Estimates, from a fitted model

ML-estimated band gap E_g [eV]:
TaPO is 1.00
Mg0.1Cd0.9S is 2.64
CsTaWSe6 is 1.22
Cu3NbS3.7O0.3 is 2.53
Zn0.3Be0.7Se is 3.91
AgSbS2F6 is 3.16
BaAg2Ge0.4Pb0.6Se2O2 is 1.44
Y2Os2O7 is 0.49